Estimated by a model fitted to DFT

| compound | space group | case | method | remark | result |
|---|---|---|---|---|---|
| HfO2 | Pca21 | Mg on Hf's site next to interstitial Mn | ML-predicted HSE06 | shallow levels aren't counted | charge-state transition level (3+/2+) referenced to the VBM 1.17 eV |
| cubic scandium oxide | No. 206 | zirconium-beryllium pair (ZrSc–BeSc) | estimated HSE06 | - | association energy ((Be<sub>Sc</sub>-Zr<sub>Sc</sub>)<sup>+</sup> formed from Be<sub>Sc</sub><sup>0</sup> + Zr<sub>Sc</sub><sup>+</sup>, positive = bound) 0.22 eV |
| rutile germanium dioxide | - | zirconium-sodium pair (ZrGe–NaGe) | ML-HSE06 | - | association energy ((Na<sub>Ge</sub>-Zr<sub>Ge</sub>)<sup>3-</sup> formed from Na<sub>Ge</sub><sup>3-</sup> + Zr<sub>Ge</sub><sup>0</sup>, positive = bound) 0.16 eV |
| SnO2 | P42/mnm | W migration by the vacancy mechanism, rutile, on Sn's site, paired with a vacancy of Sn, charge -4 | ML-predicted r2SCAN | - | migration barrier 3.67 eV |
| BN | F-43m | Li on B's site next to interstitial H | ML-predicted HSE06 | - | association energy ((Li<sub>B</sub>-H<sub>i</sub>)<sup>-</sup> formed from Li<sub>B</sub><sup>2-</sup> + H<sub>i</sub><sup>+</sup>, positive = bound) 3.66 eV |
| diamond cubic silicon | No. 227 | iron-platinum pair (Fe<sub>i</sub>–Pt<sub>Si</sub>) | ML-estimated HSE06 | - | association energy (neutral pair from neutral constituents, positive = bound) 0.99 eV |
| zinc-blende InP | F-43m | Ga on P's site next to a vacancy of In | ML-estimated HSE06 | - | association energy (neutral pair from neutral constituents, positive = bound) 2.6 eV |
| beta-gallium oxide | No. 12 | manganese-beryllium pair (MnGa–BeGa) | ML-predicted HSE06 | - | association energy ((Be<sub>Ga</sub>-Mn<sub>Ga</sub>)<sup>0</sup> formed from Be<sub>Ga</sub><sup>-</sup> + Mn<sub>Ga</sub><sup>+</sup>, positive = bound) 0.56 eV |